According to ML-r²SCAN, ScLi<sub>14</sub>SiSe<sub>10</sub> (space group P2<sub>1</sub>/m, no. 11) (temperature: 300 K) has a c-axis phonon thermal conductivity k<sub>ph</sub> of 1.22 W/(m·K).
According to ML-r²SCAN, Ra3Be4Zn2N6 (space group P1) (at 300 K) has a c-axis phonon thermal conductivity k<sub>ph</sub> of 2.25 W/(m·K).
At the ML-r²SCAN+rVV10 level, GePSe (space group Pnna, no. 52) (temperature: 300 K) shows a c-axis phonon thermal conductivity k<sub>ph</sub> of 0.99 W/(m·K).
According to ML-r²SCAN, LiTiO<sub>5</sub>As (space group Pnma, no. 62) (temperature: 300 K) has a c-axis phonon thermal conductivity k<sub>ph</sub> of 2.63 W/(m·K).
At the ML-r²SCAN level, NbLa<sub>2</sub>RbO<sub>6</sub> (space group C2/m, no. 12) (temperature: 300 K) shows a c-axis phonon thermal conductivity k<sub>ph</sub> of 3.19 W/(m·K).
According to ML-r²SCAN, Mg<sub>2</sub>GeTe<sub>4</sub> (space group Pnma, no. 62) (temperature: 300 K) has a c-axis phonon thermal conductivity k<sub>ph</sub> of 1.79 W/(m·K).
According to ML-r²SCAN+U, Cr<sub>3</sub>Cu<sub>4</sub>GeRh<sub>3</sub>O<sub>15</sub> (space group P1, no. 1) (temperature: 300 K) has a c-axis phonon thermal conductivity k<sub>ph</sub> of 14.6 W/(m·K).
According to ML-r²SCAN, BeAs<sub>2</sub> (space group P2<sub>1</sub>/c, no. 14) (temperature: 300 K) has a c-axis phonon thermal conductivity k<sub>ph</sub> of 47 W/(m·K).
At the ML-r²SCAN level, GaInMgSe<sub>2</sub>S<sub>2</sub> (space group C2, no. 5) (temperature: 300 K) shows a c-axis phonon thermal conductivity k<sub>ph</sub> of 7.2 W/(m·K).
At the ML-r²SCAN+U level, BeLi<sub>2</sub>O<sub>2</sub> (space group Amm2, no. 38) (temperature: 300 K) shows a c-axis phonon thermal conductivity k<sub>ph</sub> of 17.2 W/(m·K).
At the ML-r²SCAN level, CsH<sub>2</sub>PO<sub>4</sub> (space group Fdd2, no. 43) (temperature: 300 K) shows a c-axis phonon thermal conductivity k<sub>ph</sub> of 0.90 W/(m·K).
At the ML-r²SCAN level, YSmN2 (space group R-3m) (at 300 K) shows a c-axis phonon thermal conductivity k<sub>ph</sub> of 9.5 W/(m·K).
According to ML-r²SCAN, LuO<sub>2</sub> (space group C2/c, no. 15) (temperature: 300 K) has a c-axis phonon thermal conductivity k<sub>ph</sub> of 16.3 W/(m·K).
According to ML-r²SCAN, Mg<sub>3</sub>KP<sub>5</sub> (space group P4<sub>2</sub>/n, no. 86) (temperature: 300 K) has a c-axis phonon thermal conductivity k<sub>ph</sub> of 1.91 W/(m·K).
At the ML-r²SCAN+U level, FeCrO3 (space group R32) (at 300 K) shows a c-axis phonon thermal conductivity k<sub>ph</sub> of 20.1 W/(m·K).
According to ML-r²SCAN, Ba<sub>4</sub>SeS<sub>3</sub> (space group P2/c, no. 13) (temperature: 300 K) has a c-axis phonon thermal conductivity k<sub>ph</sub> of 4.9 W/(m·K).
According to ML-r²SCAN, HScO<sub>2</sub> (space group R-3m, no. 166) (temperature: 300 K) has a c-axis phonon thermal conductivity k<sub>ph</sub> of 9.3 W/(m·K).
At the ML-r²SCAN+U level, CrNO4 (space group Cmmm) (at 300 K) shows a c-axis phonon thermal conductivity k<sub>ph</sub> of 40 W/(m·K).
At the ML-r²SCAN level, Li<sub>3</sub>Sr<sub>2</sub>H<sub>3</sub>F<sub>10</sub> (space group I-4m2, no. 119) (temperature: 300 K) shows a c-axis phonon thermal conductivity k<sub>ph</sub> of 1.50 W/(m·K).
At the ML-r²SCAN+rVV10 level, NaH<sub>8</sub>C<sub>8</sub>IN<sub>6</sub> (space group Pmma, no. 51) (temperature: 300 K) shows a c-axis phonon thermal conductivity k<sub>ph</sub> of 0.99 W/(m·K).
At the ML-r²SCAN level, Mo<sub>4</sub>Cu<sub>2</sub>FeMnO<sub>16</sub> (space group P2, no. 3) (temperature: 300 K) shows a c-axis phonon thermal conductivity k<sub>ph</sub> of 1.70 W/(m·K).
At the ML-r²SCAN+rVV10 level, Sr<sub>3</sub>OTe<sub>2</sub> (space group Pnma, no. 62) (temperature: 300 K) shows a c-axis phonon thermal conductivity k<sub>ph</sub> of 1.48 W/(m·K).
According to ML-r²SCAN+U, Cr<sub>8</sub>Co<sub>3</sub>MgO<sub>16</sub> (space group P-4m2, no. 115) (temperature: 300 K) has a c-axis phonon thermal conductivity k<sub>ph</sub> of 37 W/(m·K).
According to ML-r²SCAN, Mg<sub>2</sub>BaSb<sub>2</sub> (space group P-3m1, no. 164) (temperature: 300 K) has a c-axis phonon thermal conductivity k<sub>ph</sub> of 6.3 W/(m·K).
At the ML-r²SCAN level, ZnLa<sub>2</sub>BaS<sub>5</sub> (space group I4/mcm, no. 140) (temperature: 300 K) shows a c-axis phonon thermal conductivity k<sub>ph</sub> of 1.34 W/(m·K).
According to ML-r²SCAN, GaAl<sub>3</sub>Ge<sub>4</sub>Se<sub>9</sub>S<sub>3</sub> (space group Cmc2<sub>1</sub>, no. 36) (temperature: 300 K) has a c-axis phonon thermal conductivity k<sub>ph</sub> of 1.34 W/(m·K).
According to ML-r²SCAN, Tl2Fe2Cu2Ag2F15 (space group P-1) (at 300 K) has a c-axis phonon thermal conductivity k<sub>ph</sub> of 0.66 W/(m·K).
At the ML-r²SCAN level, NaAgF4 (space group I4/mcm) (at 300 K) shows a c-axis phonon thermal conductivity k<sub>ph</sub> of 1.90 W/(m·K).
According to ML-r²SCAN+rVV10, VNbBa<sub>6</sub>As<sub>6</sub>O<sub>2</sub> (space group P-1, no. 2) (temperature: 300 K) has a c-axis phonon thermal conductivity k<sub>ph</sub> of 1.31 W/(m·K).
According to ML-r²SCAN+rVV10, BaYAgTe2Se (space group Cmcm) (at 300 K) has a c-axis phonon thermal conductivity k<sub>ph</sub> of 1.78 W/(m·K).
According to ML-r²SCAN, Zn<sub>3</sub>Mg<sub>7</sub>F<sub>20</sub> (space group Pmn2<sub>1</sub>, no. 31) (temperature: 300 K) has a c-axis phonon thermal conductivity k<sub>ph</sub> of 4.9 W/(m·K).
At the ML-r²SCAN+U level, PbCoSiO4 (space group P21) (at 300 K) shows a c-axis phonon thermal conductivity k<sub>ph</sub> of 1.21 W/(m·K).